Ta5Si3(101) [I4/mcm]/Ag3AsS4(010) [Pmn21] stack
functional: ML-r2SCAN+rVV10
remark: this method failed a lab check
work of separation: 3.11 J/m²